Sr-Mg-Zn compound SrMg2Zn6 [No. 71] by ML-r2SCAN, quasi-harmonic to first order -> α_V/3 at 300 K (r2SCAN) 21.0 ppm/K
KAl3Si2F18 [No. 156] by ML-HSE06 hybrid DFT -> predicted bandgap 9.66 eV
amorphous Al63Fe22Si15 oxynitride with 41% N by ML-r2SCAN+rVV10 (remark: a learned potential made the glass) -> volumetric mass density 3.49 g/cm^3
ordered Hf0.2Ti0.8O2 [No. 136] by ML-HSE06 hybrid DFT -> predicted bandgap 3.56 eV
anti-rutile-type Ti2N(111)–Sn(100) interface by ML-r2SCAN+rVV10 (remark: this method failed a lab check) -> ideal work of separation (W_sep) 1.90 J/m^2
strontium niobium oxide (SrNb2O4) [No. 57], Sr diffusion via vacancies, ion charge: 2, path: the easiest by ML-r2SCAN on a learned potential's paths -> migration energy 0.86 eV
sodium mercury oxide (Na2HgO2) [No. 139], Vac_O^{0}, O-rich by ML-r2SCAN meta-GGA -> energy of formation 2.34 eV
OsSb2Se [No. 14] by ML-DFT (PBEsol) -> bulk modulus 108 GPa
KNbxSb1−xO3 (x = 0.5)–LaScxIn1−xO3 (x = 0.5) heterointerface, strained to Sr0.5Ca0.5HfO3 (001) by an ML model of a dielectric-dependent hybrid with spin–orbit coupling (remark: this method failed a lab check) -> valence band offset of the first layer with respect to the second layer -0.23 eV
NiP3 on α-Ga2O3(0001) by ML-r2SCAN with HSE06 band edges (remark: this method failed a lab check) -> Schottky barrier to the conduction band 1.64 eV
In(001) contact to 1L-MoSSe (Se side down) by ML-r2SCAN+rVV10 -> energy per unit area to separate the interface into unrelaxed slabs 0.41 J/m^2
strontium calcium oxide (SrCa2O3) [No. 71] by ML-r2SCAN, quasi-harmonic to first order -> α_V/3 at 300 K (r2SCAN) 12.6 ppm/K
Cu-Au-Zn compound Cu5Au4Zn2 [No. 10] by ML-r2SCAN meta-GGA -> bulk modulus 141 GPa
ordered AlP0.125As0.875 [No. 216], Vac_As^{0}, As-rich by ML-r2SCAN meta-GGA -> energy of formation 4.50 eV
P-3m1 CaI2(0001) on Pnnm In4Se3(010) by ML-r2SCAN+rVV10 (remark: this method failed a lab check) -> separation work 0.14 J/m^2
HgInAlGeAs4 [No. 16] by ML-r2SCAN meta-GGA -> shear elastic modulus 33.1 GPa